Estimates, from a fitted model

For each compound: ML-estimated formation enthalpy [eV/atom]; ML-estimated linear thermal expansion coefficient [10⁻⁶/K]
cesium oxide (CsO3) | -0.68, 39.8
Cu2Pt (P63/mmc) | -0.13, 12.3
SmOF | -4.18, 12.4
Li2S3Pt | -0.91, 20.4
yttrium copper silver oxide (YCu0.95Ag0.05O2.968) | -2.34, 8.5
NiYI3Cl2 | -1.36, 23.2
GdHO2 | -2.83, 11.8
Ce5Ir3 | -0.72, 10.2
ErAsO4 | -2.72, 5.4
Cu0.99La0.01O | -0.82, 9.5
KNa intermetallic | 0.00, 62.1
titanium cobalt oxide (Ti6CoO13) | -3.08, 7.9
CuH2 (C2/m) | 0.13, 20.5
Co21Pd8 intermetallic | -0.03, 14.0
Eu2Cs2H3I3 | -1.27, 27.6
CsTcO4 | -1.78, 43.4
CdTeI6 | -0.32, 31.0
TbOF | -4.21, 12.6
neodymium iron sulfide (Nd4FeS7) | -2.05, 12.0
holmium tantalum iron boride (Ho3Ta2Fe11B8) | -0.44, 8.9
Li2SiN2O6 | -1.39, 28.2
Mg3PtCl10 | -1.59, 25.8
cadmium copper sulfide (Cd0.7Cu0.3S) (#225) | -0.61, 10.1
HfP2Pt | -0.99, 9.8